Surrogate-model predictions for materials that may not exist

## C6H21BN3P in Cc, (010) surface
ML-DFT (r2SCAN) results
adsorption energy of S by r2SCAN: 0.09 eV

## amorphous Al2O3–Ta2O5–SiO2 (60.2 mol% Al2O3, 16.8 mol% Ta2O5, 23 mol% SiO2)
an ML model of a learned potential results
density: 4.01 g/cm³

## tetragonal CaNdCoO4 in I4mm
ML-r2SCAN+U and HSE06 results
electronic permittivity: 4.89

## amorphous Te43S34Sb23
ML-r2SCAN with HSE06's shift results
remark: a learned potential made the glass; this method failed a lab check
estimated Tauc gap: 0.75 eV

## ScHfRuGa in P4mm
ML-DFT (r2SCAN) results
estimated band gap: 0.00 eV

## Ti5C4P in Immm, C and P on each other's sites, charge: 0
ML-DFT (r2SCAN) results
energy to exchange two nearby atoms: 2.39 eV

## hexagonal Sc2ZnAl3 in P63/mmc
ML-DFT (r2SCAN) results
plasma frequency: 3.78 eV

## a-Zr0.7Ge0.3O2/GaN interface
ML-r2SCAN with hybrid band edges results
remark: a learned potential made the glass; this method failed a lab check
electron barrier: 1.57 eV

## monoclinic Ca3PbS4 in C2/m, Ca-site vacancy, under the most favorable growth conditions for the defect
ML-r2SCAN with HSE06 band edges results
remark: further charges may be stable
formation energy with Fermi level in mid gap: -0.24 eV

## O-terminated diamond(111)/ErSb interface
ML-DFT (r2SCAN) results
interface energy: -5.30 J/m²

## Cu(110) with a Mo2C(010) overlayer
ML-r2SCAN+rVV10 results
remark: this method failed a lab check
work of separation: 3.68 J/m²

## Sc8CoAg2 in P4/mmm, neutral Co vacancy, Co-rich
ML-DFT (r2SCAN) results
formation energy: 1.71 eV